These notes report only estimates from a machine-learned model of what the named methods would give, not calculations or measurements. Some random noise has been added.

Entry for one Pd atom in an interstitial position placed at the W-on-Ge(111) interface (remark: an idealized interface): ML-predicted r2SCAN dopant segregation energy = about -1.8 eV.
As for one Ni atom in an interstitial position at the interface of Si(110) with an overlayer of ZrW2 (remark: an idealized interface), the minimum segregation energy (interface minus semiconductor interior, at the most favourable site) with ML-predicted r2SCAN comes out at -1.94 eV.
The ML-predicted r2SCAN functional places the bulk-to-interface segregation energy for an interstitial S atom at the plane of contact between Re2P and Si(001) (remark: an idealized interface) at -2.4 eV.
Going by ML-predicted r2SCAN, the segregation energy per dopant atom for S at a site normally held by Ge placed at the ZrSi2 (C49)-on-Ge(111) interface (remark: an idealized interface) should be -3.7 eV.
Density functional theory with ML-predicted r2SCAN puts the segregation energy (negative when the best interface site is more stable than a site inside the semiconductor) for Zr5Ge3 (Mn5Si3 type) on SiGe(001) with the S_Si substitutional defect at the interface (remark: an idealized interface) at about -2.8 eV.
Result for an interstitial Pt atom placed at the TaRu (relaxed from COD 1523017)-on-SiGe(001) interface (remark: an idealized interface), ML-predicted r2SCAN level, interfacial segregation energy: about -2.5 eV.
The ML-predicted r2SCAN result for the interfacial dopant segregation energy of interstitial Na at an interface site in the W/Si(111) stack (remark: an idealized interface) is about -0.38 eV.
Question: For an extra Mn atom between lattice sites where Mo3Ga (relaxed from COD 4003990) meets Si(001) (remark: an idealized interface), what is the segregation energy (dopant energy at the best interface site minus that inside the semiconductor) in ML-predicted r2SCAN? Answer: -2.7 eV.
Evaluating the segregation energy (negative when the best interface site is more stable than a site inside the semiconductor) for an extra Pd atom between lattice sites at the buried interface of VGe2-covered Si(001) (remark: an idealized interface) with ML-predicted r2SCAN gives -1.7 eV.
For a system consisting of Zn substituting for Ge at the interface between Ni2Si and Ge(110) (remark: an idealized interface), the ML-predicted r2SCAN segregation energy (dopant energy at the best interface site minus that inside the semiconductor) is -0.45 eV.
Method: ML-predicted r2SCAN; property: segregation energy (best interface site versus semiconductor bulk, negative values favour pile-up); structure: the Al_Si substitutional defect at the Ca5Ge3/Si(110) interface (remark: an idealized interface); value: -1.7 eV.
